Rough figures, taken from calculations and perturbed at random.

The acceptor level (-1/0) above Ev for In on Hf's site next to Mg on Hf's site in monoclinic HfO2 (P21/c) (remark: the host may rearrange around In_Hf–Mg_Hf(0)), according to approximate PBE0, is about 1.7 eV.
Q: What is the approximate hybrid DFT (HSE06) acceptor level (-1/0) below Ec for Sc on Hf's site next to Si on Hf's site in HfO2 (Pca21)? A: 5.1 eV.
The approximate r²SCAN+rVV10 with HSE06 band edges value of the valence-band offset (BiTeCl minus BiTeI) for a vertical bismuth telluroiodide/bismuth tellurochloride heterostructure of monolayers (remark: this method failed a lab check: barrier for holes) is about -0.7 eV.
Applied to F migration by the vacancy mechanism in GeO2 (P42/mnm, rutile, on O's site, paired with a vacancy of O, charge +1), approximate hybrid DFT (HSE06) gives the energy of the highest saddle point for an impurity jump as about 4.22 eV.
Entry for NbPd₃ (112) on top of ferroelectric orthorhombic hafnium oxide (210) (remark: this method failed a lab check: a barrier's change between two metals on one substrate): approximate r²SCAN+rVV10 with HSE06 band edges n-type SBH = about 2.15 eV.
The approximate hybrid DFT (HSE06) metastable double acceptor level (-2/-1) below Ec for Ga at the Zr position paired with Cl at the O position in monoclinic ZrO₂ is about 0.37 eV.
The migration barrier in all three dimensions that approximate DFT (r2SCAN) assigns to the Al–vacancy pair moving on the Zn sublattice in ZnSe (singly negative) is about 1.59 eV.
The approximate hybrid DFT (HSE06) result for the metastable triple acceptor level (-3/-2) below Ec of Ga at the Al position paired with Ca at the Al position in α-Al₂O₃ (remark: some electrons of Ca_Al–Ga_Al(-3) may be the host's own) is about 0.6 eV.
System: Ta at the Zr position paired with C at the O position in monoclinic ZrO₂ (#14) (remark: the host may rearrange around C_O(+4)); functional: approximate hybrid DFT (HSE06); E_bind ((C_{O}–Ta_{Zr}) (q = +5) formed from C_{O} (q = +4) + Ta_{Zr} (q = +1), energy cost of separating the pair): -0.26 eV.
Question: For a Σ7(123) grain boundary in Mo, second form, with C in hole 2, what is the segregation energy normalised per defect in approximate r²SCAN (Ansatz, relaxing)? Answer: -1.9 eV.
According to approximate HSE06+SOC, the valence-band offset (Si minus Si₀.₈₇₅Ge₀.₁₂₅) for the silicon/Si₁₋ₓGeₓ (x = 0.125) heterojunction (substrate: Si₀.₂₅Ge₀.₇₅(001)) equals about -0.2 eV.
